* Ca2O2Cl3 (space group C2/m, No. 12), 300 K: ML-r2SCAN meta-GGA isotopically pure lattice thermal conductivity 2.0 W/(m K)
* Ca6Cd6Cu2P9Au (space group R3m), at 300 K: ML-r2SCAN meta-GGA isotopically pure lattice thermal conductivity 1.4 W/(m K)
* PtNiNd2O6 (space group P2_1/c, No. 14), 300 K: ML-r²SCAN+U isotopically pure lattice thermal conductivity 6 W/(m K)
* Cd2Zn7Ca6As10 (space group P-1, No. 2), 300 K: ML-r2SCAN meta-GGA isotopically pure lattice thermal conductivity 1.5 W/(m K)
* Al2ZnKP3 (space group Ama2, No. 40): ML-r²SCAN+rVV10 mean lattice thermal conductivity with one isotope of each element at 300 K by the Boltzmann equation in r2SCAN 2.6 W/(m K)
* Ga2CoYO6 (space group P-1, No. 2), 300 K: ML-r²SCAN+U isotopically pure lattice thermal conductivity 11 W/(m K)
* InBSbP (space group P-1, No. 2), temperature: 300: ML-r²SCAN+rVV10 mean lattice thermal conductivity with one isotope of each element at 300 K by the Boltzmann equation in r2SCAN 16 W/(m K)
* LiCs2AsS4 (space group P2_1/c, No. 14), temperature: 300: ML-r2SCAN meta-GGA mean lattice thermal conductivity with one isotope of each element at 300 K by the Boltzmann equation in r2SCAN 0.4 W/(m K)
* TaAgK2S4 (space group Fddd, No. 70), 300 K: ML-r²SCAN+rVV10 isotopically pure lattice thermal conductivity 0.5 W/(m K)
* InMn2SbO6 (space group R3, No. 146): ML-r2SCAN meta-GGA mean lattice thermal conductivity with one isotope of each element at 300 K by the Boltzmann equation in r2SCAN 7 W/(m K)
* CaGa9ZrO18Y (space group P6_3/m, No. 176): ML-r2SCAN meta-GGA mean lattice thermal conductivity with one isotope of each element at 300 K by the Boltzmann equation in r2SCAN 3.2 W/(m K)
* K3GdC3O9 (space group Ama2, No. 40), 300 K: ML-r2SCAN meta-GGA isotopically pure lattice thermal conductivity 0.8 W/(m K)
* Cs2AgAsPtAu2 (space group Pbcn, No. 60): ML-r²SCAN+rVV10 mean lattice thermal conductivity with one isotope of each element at 300 K by the Boltzmann equation in r2SCAN 0.6 W/(m K)
* Y3Ag4ScS8 (space group Pmc21), temperature: 300: ML-r²SCAN+rVV10 mean lattice thermal conductivity with one isotope of each element at 300 K by the Boltzmann equation in r2SCAN 0.6 W/(m K)
* RuAs2 (ruthenium diarsenide) (space group I2_13, No. 199): ML-r2SCAN meta-GGA mean lattice thermal conductivity with one isotope of each element at 300 K by the Boltzmann equation in r2SCAN 25 W/(m K)
* CdTb2Te4 (space group Cc, No. 9), 300 K: ML-r2SCAN meta-GGA isotopically pure lattice thermal conductivity 1.0 W/(m K)
* RbEuSe2O8 (space group C2/m, No. 12), temperature: 300: ML-r2SCAN meta-GGA mean lattice thermal conductivity with one isotope of each element at 300 K by the Boltzmann equation in r2SCAN 1.0 W/(m K)
* CsMgScF6 (space group Imma), at 300 K: ML-r2SCAN meta-GGA isotopically pure lattice thermal conductivity 1.6 W/(m K)
* Ga10Si2Ge3Te3Se2 (space group I-42d): ML-r2SCAN meta-GGA mean lattice thermal conductivity with one isotope of each element at 300 K by the Boltzmann equation in r2SCAN 8 W/(m K)
* RhBi2MnO6 (space group Pnma, No. 62), 300 K: ML-r2SCAN meta-GGA isotopically pure lattice thermal conductivity 2.3 W/(m K)
* SmLiO2 (space group Pnma, No. 62), temperature: 300: ML-r2SCAN meta-GGA mean lattice thermal conductivity with one isotope of each element at 300 K by the Boltzmann equation in r2SCAN 4 W/(m K)
* Mn2CaAs2 (space group P6_3mc, No. 186), 300 K: ML-r2SCAN meta-GGA isotopically pure lattice thermal conductivity 5 W/(m K)
* InLiGeSi2P2 (space group R3m, No. 160), temperature: 300: ML-r²SCAN+rVV10 mean lattice thermal conductivity with one isotope of each element at 300 K by the Boltzmann equation in r2SCAN 12 W/(m K)
* GaInO3 (space group R-3, No. 148): ML-r2SCAN meta-GGA mean lattice thermal conductivity with one isotope of each element at 300 K by the Boltzmann equation in r2SCAN 11 W/(m K)
* FeAlSc2O6 (space group P6_3/mmc, No. 194): ML-r2SCAN meta-GGA mean lattice thermal conductivity with one isotope of each element at 300 K by the Boltzmann equation in r2SCAN 15 W/(m K)
* CsSeS (space group C2/c, No. 15), 300 K: ML-r²SCAN+rVV10 isotopically pure lattice thermal conductivity 0.5 W/(m K)
* TlRbO2 (space group C2, No. 5), temperature: 300: ML-r2SCAN meta-GGA mean lattice thermal conductivity with one isotope of each element at 300 K by the Boltzmann equation in r2SCAN 1.7 W/(m K)
* ZnIn2S4 (zinc thioindate) (space group Fd-3m, No. 227), 300 K: ML-r2SCAN meta-GGA isotopically pure lattice thermal conductivity 7 W/(m K)
* Na3Si6Ge9P17 (space group Pmc2_1, No. 26): ML-r²SCAN+rVV10 mean lattice thermal conductivity with one isotope of each element at 300 K by the Boltzmann equation in r2SCAN 4 W/(m K)
* Ir2Mn2SrBaO12 (space group Cm, No. 8), 300 K: ML-r2SCAN meta-GGA isotopically pure lattice thermal conductivity 5 W/(m K)
* Cu3LaO6 (space group P-3m1, No. 164), temperature: 300: ML-r2SCAN meta-GGA mean lattice thermal conductivity with one isotope of each element at 300 K by the Boltzmann equation in r2SCAN 11 W/(m K)
* LiBAs (space group P-3m1, No. 164): ML-r²SCAN+rVV10 mean lattice thermal conductivity with one isotope of each element at 300 K by the Boltzmann equation in r2SCAN 29 W/(m K)